1. CoCr2O4 (cobalt chromite) [I4_1/amd]: ML-r²SCAN+U and HSE06 electronic permittivity 4.66
2. W0.58Al0.23Ga0.19O2.37 glass: ML-r2SCAN meta-GGA (remark: a learned potential made the glass) static dielectric constant 8.2
3. SAg2Li10 [Fmmm]: ML-r2SCAN meta-GGA plasma frequency 4.76 eV
4. (1 0 0)-oriented ZnAu surface [P2_13]: ML-r2SCAN meta-GGA work function 4.55 eV
5. Y0.9La0.1O1.29N0.14 on a 4H-SiC substrate: ML-r²SCAN with hybrid band edges (remark: a learned potential made the glass; this method failed a lab check) electron barrier -0.10 eV
6. Nb solute in Al at 400 K: ML-r2SCAN meta-GGA free energy of segregation to grain boundaries -0.39 eV
7. Ge0.21Si0.22As0.19Se0.38 glass: ML-r²SCAN+D3 (remark: a learned potential made the glass) formation energy -0.11 eV/atom
8. GaP0.5Sb0.5/In0.375Ga0.625As on Ge(110): ML-HSE06+SOC (remark: this method failed a lab check) electron barrier from the first layer into the second -0.43 eV